Estimates, from a fitted model

# ML-estimated Debye temperature [K]; ML-estimated formation enthalpy [eV per atom]; ML-estimated maximum zone-centre phonon frequency [cm⁻¹]; ML-estimated thermal conductivity k [W m⁻¹ K⁻¹]
LuMo6Sn6 (#191), 361 -0.14 288 6.0
CeInAg, 192 -0.46 154 4.84
Ca2Sn3Pt (#191), 243 -0.75 214 14.3
Cu2.9Ag0.1SbSe4, 235 -0.22 219 2.21
Y3Fe5Se12, 221 -1.03 268 2.29
SnSe2As, 205 -0.31 208 1.05
SrMn2Bi2, 185 -0.38 192 3.30
PrNi4Pb, 259 -0.31 252 13.6
BaTePb, 146 -1.21 119 1.64
Ni0.99Sn0.01, 460 -0.02 292 146
SrNi5As1.5Bi1.5, 254 -0.37 270 11.9
TmNbSi (#198), 308 -0.67 330 10.8
SrP12Au4 (#204), 288 -0.27 495 2.76
Al0.5Mo0.5, 481 -0.28 380 35.6
Zn2AsAg3O6, 275 -1.11 774 1.49
Eu0.4La0.6O0.96, 339 -3.15 319 8.0